non-crystalline SiBZrON (15.7 at.% Si, 13.5 at.% B, 7.3 at.% Zr, 57.8 at.% O and 5.7 at.% N) / ML-r²SCAN+rVV10 (remark: a learned potential made the glass) / formation energy -2.75 eV/atom